Neural-network predictions for real and hypothetical materials (not calculations).

We ran ML-r²SCAN on NbAsZn3 (Pm-3m) and found that its interband imaginary permittivity ε″ at 2 eV is 14.
We ran ML-r²SCAN on Pt5PdMg6 (Cmmm) and found that its interband imaginary permittivity ε″ at 2 eV is 15.